# A fitted model's guesses for real and hypothetical materials

Calculations on CdTe(100) (F-43m) with a CdF2(110) (Fm-3m) overlayer with ML-r2SCAN+rVV10 yield a shortest distance across the interface of 2.24 angstrom.
With ML-r2SCAN+rVV10, we obtain for SrTb2S4 in Pnma (temperature: 300 K) a median MFP of heat-carrying phonons of 25.3 nm.
With ML-r2SCAN, we obtain for Pd2AuBi2 in Immm a CIE 1976 lightness of 82.8.
With ML-r2SCAN, we obtain for SrCuAs2 in Fmm2 a largest principal plasma frequency of 4.23 eV.
With ML-r2SCAN, we obtain for Ti2Mn2Ge2Mo2O15 in Cm an energy width of the spin-wave spectrum of 37 meV.
With ML-r2SCAN, we obtain for SrZnGe in Pnma an αs (opaque sample) of 51.8 %.
With ML-r2SCAN+rVV10, we obtain for Y3GeTe2 in Immm an electronic density of states N(EF) with SO coupling of 0.321 per eV per atom.
Calculations on La7GaSn14B16Mo2 in P21/m with ML-r2SCAN yield a position of the reflectivity dip of 510 nm.